Neural-network predictions for possibly hypothetical materials (not calculations):

RaCa(CO3)2 (space group P1) was studied in ML-r2SCAN meta-GGA, where its static dielectric constant equals 9.
Within an ML model of a dielectric-dependent hybrid+SOC, β-Al0.25In0.25Ga1.5O3/β-In0.25Ga1.75O3 on β-Al0.5Ga1.5O3(001) (remark: this method failed a lab check) is found to have an electron barrier from the first layer into the second of -0.2 eV.
amorphous gallium-selenium-sulfur (31 at.% Ga, 23 at.% Se and 46 at.% S) was studied in ML-r²SCAN with HSE06's shift (remark: a learned potential made the glass; this method failed a lab check), where its predicted Tauc gap equals 2.0 eV.
SnIn2SrSbP3 (space group Cm, #8) was studied in ML-r²SCAN+rVV10, where its bulk modulus equals 49 GPa.